Learned estimates of DFT results for materials that may not exist.

With ML-r2SCAN with HSE06's shift, we obtain for a-Al0.46La0.41Hf0.13O1.565 (remark: a learned potential made the glass; this method failed a lab check) an estimated Tauc gap energy ET of 5.72 eV.
With ML-HSE06, we obtain for the (100) surface of Lu2W3O12 (P-421m) (from the bulk band edges) an E_vac − E_VBM of 9.65 eV.
With ML-r2SCAN, quasi-harmonic to first order, we obtain for Sc2NS (R-3m) a r²SCAN orientation-averaged coefficient of linear thermal expansion at room temperature of 9.5 ×10⁻⁶ K⁻¹.
With ML-r2SCAN, we obtain for Sc2SiSe (R-3m) a mean linear CTE at room temperature of 11.0 ×10⁻⁶ K⁻¹.
With ML-r2SCAN and r2SCAN+rVV10, we obtain for NdPr3P4S12 (Cmc2_1) an optical permittivity ε_opt of 6.32.
With ML-r2SCAN, we obtain for amorphous HfO2 with a Hf3In overlayer (remark: a learned potential made the glass) an unrelaxed work of separation of 2.98 J/m².
With ML-r2SCAN0, we obtain for Na2Nb4O11 (Cc) an optical permittivity ε_opt of 4.39.
With ML-r2SCAN+rVV10, we obtain for V5Si4S3O13F14 (C2) a conduction-band effective mass of 25.8 m_e.
With ML-r2SCAN, we obtain for La2SiO5 (C2/c) a total (electronic + ionic) dielectric constant of 14.1.
With ML-r2SCAN, we obtain for the (4-1-32) face of CaTi2SnO6 (calcium titanium tin oxide) (R3) a specific surface energy of 0.75 J/m².
With ML-r2SCAN, we obtain for Ba9Na2Sn6Bi2O28 (P21) (remark: without LO-TO splitting) an ω_max(Γ) of 724 cm-1.
Calculations on amorphous Al2O3 with a Hf3Ba overlayer with ML-r2SCAN (remark: a learned potential made the glass; this method failed a lab check) yield an effective work function (EWF) of 3.24 eV.